Estimates, from a fitted model

The ML-estimated shear modulus G of AlBN2O10 is usually quoted as 10.4 GPa. The material of interest, EuO4S, has an ML-estimated modulus of rigidity of 38.8 GPa. Keep in mind that the ML-estimated rigidity modulus of Al0.2Ir0.8 (space group Cmce) is 150 GPa. Chapter 3 focuses on Ti3Si0.66Ge0.34C2, with an ML-estimated shear modulus of 130 GPa.